Surrogate-model predictions

Task: estimate the ML-estimated hybrid DFT (HSE06) result for Bi on Si's site next to interstitial Co in diamond cubic Si (space group Fd-3m) (remark: shallow levels aren't counted).
Answer: (0/1+) level relative to the valence band maximum 0.83 eV

Q: What does ML-predicted hybrid DFT (HSE06) give for interstitial Mo diffusion in zinc-blende ZnS (q = 0)?
A: The migration barrier is 1.11 eV.

Q: What does ML-hybrid DFT (HSE06) give for Ti on Al's site next to interstitial Co in α-Al2O3 (space group R-3c) (remark: shallow levels aren't counted)?
A: The (1-/0) level relative to the valence band maximum is 7.03 eV.

Task: estimate the ML-hybrid DFT (HSE06) result for Nb on B's site next to Si on B's site in h-BN (space group P63/mmc) (remark: shallow levels aren't counted).
Answer: (2+/3+) level relative to the valence band maximum 0.8 eV

Q: What does ML-predicted hybrid DFT (HSE06) give for the Oᵢ–Te_{Ge} pair in Ge (germanium)?
A: The complex binding energy (energy cost of separating the pair) for neutral pair from neutral constituents is 0.11 eV.

Task: estimate the ML-hybrid DFT (HSE06) result for Te on C's site next to Te on Si's site in 3C-SiC (space group F-43m).
Answer: complex binding energy (energy cost of separating the pair) for Te_{C}²⁺ + Te_{Si}²⁺ + 2 e⁻ → (Te_{C}–Te_{Si})²⁺ -1.02 eV

Task: estimate the ML-hybrid DFT (HSE06) result for Cd on Be's site next to Sb on Be's site in wurtzite BeO (space group P63mc) (remark: shallow levels aren't counted).
Answer: (2-/1-) level's depth below the conduction band minimum 1.08 eV

Q: What does ML-estimated DFT (r2SCAN) give for Se migration by the vacancy mechanism in Sc2O3 (space group Ia-3) (bixbyite, on O's site, paired with a vacancy of O, charge 0)?
A: The migration barrier is 3.21 eV.

Task: estimate the estimated hybrid DFT (HSE06) result for the Mo_{Ga}–Li_{Ga} pair in β-gallium oxide (space group C2/m).
Answer: complex binding energy (energy cost of separating the pair) for Fermi level at the host's own trapped hole's level -0.25 eV

Q: What does ML-predicted hybrid DFT (HSE06) give for the Be_{Zr}–Ag_{Zr} pair in baddeleyite (zirconia) (remark: shallow levels aren't counted)?
A: The (1-/0) level relative to the valence band maximum is 0.93 eV.

Task: estimate the ML-predicted hybrid DFT (HSE06) result for Ta on Ga's site next to interstitial F in wurtzite GaN (space group P63mc).
Answer: complex binding energy (energy cost of separating the pair) for Fermi energy at the conduction band edge 0.77 eV

Q: What does ML-estimated hybrid DFT (HSE06) give for the Zr_{Si}–Hf_{Si} pair in β-silicon nitride (space group P6₃/m) (remark: shallow levels aren't counted)?
A: The (1-/0) level relative to the valence band maximum is 4.07 eV.